Surrogate-model predictions

ML-estimated r²SCAN+rVV10 gives cubic YPt3(110)/tetragonal Pd4S(100) a work of interfacial separation of 3.5 J/m2.
ML-estimated r²SCAN+rVV10 gives cubic YPt2(111)/tetragonal NbGa3(101) a work of interfacial separation of 3.28 J/m2.
ML-estimated r²SCAN+rVV10 predicts that P63/mcm Hf5Al3N(0001) on P4/mmm MnIr(110) has a work of interfacial separation of 4.48 J/m2.
ML-estimated r²SCAN+rVV10 gives cubic SrPd2(100)/cubic TiC(100) a work of interfacial separation of 2 J/m2.
ML-estimated r²SCAN+rVV10 predicts that Zn(0001) on B-ended ReB2(0001) (rhenium diboride structure) (remark: this method has passed no lab check, and failed one on pairs that react) has a work of separation (WoS) of 1.21 J/m2.
ML-estimated r²SCAN+rVV10 predicts that hexagonal Ni3N(0001)/tetragonal CaGeN2(001) (remark: this method failed a lab check: work of separation) has a work of interfacial separation of 2.71 J/m2.
ML-estimated r²SCAN+rVV10 predicts that cubic ZrMo2(110)/hexagonal LaGa2(0001) has a work of interfacial separation of 3.68 J/m2.
ML-estimated r²SCAN+rVV10 predicts that Im-3m W(110) on P63/mmc Er(10-11) has a work of interfacial separation of 3.63 J/m2.
ML-estimated r²SCAN+rVV10 gives P63/mmc Zn(0001) on Pmmn Cu3Ge(100) a work of interfacial separation of 1.91 J/m2.
ML-estimated r²SCAN+rVV10 predicts that the Ru-terminated RuSi(111)–Fe(110) interface (remark: this method has passed no lab check, and failed one on pairs that react) has a work of separation (WoS) of 3.84 J/m2.
ML-estimated r²SCAN+rVV10 predicts that orthorhombic NbB(010)/tetragonal YVO4(100) (remark: this method failed a lab check: work of separation) has a work of interfacial separation of 1.99 J/m2.
ML-estimated r²SCAN+rVV10 gives tetragonal Ta2B(101)/orthorhombic YSi(111) a work of interfacial separation of 3.24 J/m2.